In addition, the ML-estimated Debye temperature of SrMg2AlN3 is 528 K. In addition, the ML-estimated Debye temperature of GeCuS2 is 427 K. In addition, the ML-estimated Debye temperature of Na2Fe2B2O7 is 489 K. In addition, the ML-estimated Debye temperature of YVS3 is 414 K. In addition, the ML-estimated Debye temperature of BaNd4S8 is 322 K.